Estimated by a model fitted to DFT

{"formula": "P6/mmm HfB2(0001) on R-3m NaTmS2(10-14)", "xc": "ML-r2SCAN+rVV10", "remark": "this method failed a lab check: work of separation", "work of separation W_sep [J/m²]": 2.16}
{"formula": "film of hexagonal Dy(101̄1) on pyrochlore Bi₂Ru₂O₇(111)", "xc": "ML-r2SCAN+rVV10", "work of separation W_sep [J/m²]": 5.24}
{"formula": "film of fcc Au(100) on rhombohedral RbHoS₂(0001)", "xc": "ML-r2SCAN+rVV10", "remark": "this method failed a lab check: work of separation", "work of separation W_sep [J/m²]": 0.35}
{"formula": "film of hexagonal YGa₂(0001) on CsCl-type HoHg(110)", "xc": "ML-r2SCAN+rVV10", "work of separation W_sep [J/m²]": 2.29}
{"formula": "film of cubic YbHg(110) on cubic ScNiSb(110)", "xc": "ML-r2SCAN+rVV10", "remark": "this method failed a lab check: work of separation", "work of separation W_sep [J/m²]": 1.96}
{"formula": "film of orthorhombic V₃B₄(112) on orthorhombic NiSi(001)", "xc": "ML-r2SCAN+rVV10", "work of separation W_sep [J/m²]": 3.28}
{"formula": "film of half-Heusler HoAuSn(110) on half-Heusler VFeSb(110)", "xc": "ML-r2SCAN+rVV10", "work of separation W_sep [J/m²]": 2.51}
{"formula": "film of bcc Ta(100) on tetragonal TlInTe₂(110)", "xc": "ML-r2SCAN+rVV10", "remark": "this method failed a lab check: work of separation", "work of separation W_sep [J/m²]": 2.4}
{"formula": "film of cubic Mo₃Ga(111) on orthorhombic BaZnOS(110)", "xc": "ML-r2SCAN+rVV10", "remark": "this method failed a lab check: work of separation", "work of separation W_sep [J/m²]": 2.79}
{"formula": "film of trigonal HfTe₂(0001) on cementite-type Cr₃C(010)", "xc": "ML-r2SCAN+rVV10", "work of separation W_sep [J/m²]": 1.83}
{"formula": "film of rhombohedral BaNiF₆(101̄0) on tetragonal K₂PdCl₄(001)", "xc": "ML-r2SCAN+rVV10", "work of separation W_sep [J/m²]": 0.62}
{"formula": "film of rhombohedral MoS₂(0001) on monoclinic La₂Si₂O₇(011)", "xc": "ML-r2SCAN+rVV10", "work of separation W_sep [J/m²]": 0.32}
{"formula": "film of tetragonal Ta₂Ni(101) on trigonal Ti₆O(101̄0)", "xc": "ML-r2SCAN+rVV10", "work of separation W_sep [J/m²]": 4.7}
{"formula": "film of Td-WTe₂(001) on rhombohedral Ti₅Al₂C₃(0001)", "xc": "ML-r2SCAN+rVV10", "work of separation W_sep [J/m²]": 2.1}
{"formula": "film of hexagonal Ru(101̄0) on orthorhombic MgSiN₂(010)", "xc": "ML-r2SCAN+rVV10", "remark": "this method failed a lab check: work of separation", "work of separation W_sep [J/m²]": 2.37}
{"formula": "film of fcc Cu(100) on trigonal Tm₂O₂S(011̄1)", "xc": "ML-r2SCAN+rVV10", "remark": "this method failed a lab check: work of separation", "work of separation W_sep [J/m²]": 1.38}
{"formula": "film of hexagonal Ta₂GaC(0001) on rhombohedral RbSmO₂(101̄1)", "xc": "ML-r2SCAN+rVV10", "remark": "this method failed a lab check: work of separation", "work of separation W_sep [J/m²]": 0.69}
{"formula": "film of tetragonal V₅Si₃(101) on tetragonal HfH₂(101)", "xc": "ML-r2SCAN+rVV10", "work of separation W_sep [J/m²]": 3.21}
{"formula": "I4/mmm MoSi2(001) on Im-3m V(110)", "xc": "ML-r2SCAN+rVV10", "work of separation W_sep [J/m²]": 4.71}
{"formula": "film of trigonal Ti₂O(101̄0) on rhombohedral Bi₄Se₃(0001)", "xc": "ML-r2SCAN+rVV10", "work of separation W_sep [J/m²]": 3.07}
{"formula": "film of L12 CuAu₃(111) on hexagonal BeO(0001)B", "xc": "ML-r2SCAN+rVV10", "remark": "this method failed a lab check: work of separation", "work of separation W_sep [J/m²]": 0.83}
{"formula": "film of cubic GaSb(100) on rock-salt NaI(100)", "xc": "ML-r2SCAN+rVV10", "work of separation W_sep [J/m²]": 0.35}
{"formula": "Sc(0001) on TiO2(101) (anatase structure)", "xc": "ML-r2SCAN+rVV10", "remark": "this method failed a lab check: a work of adhesion's change between two substrates", "work of separation W_sep [J/m²]": 2.86}
{"formula": "P21/c As2Se3(010) on R-3m KDyS2(10-14)", "xc": "ML-r2SCAN+rVV10", "work of separation W_sep [J/m²]": 0.36}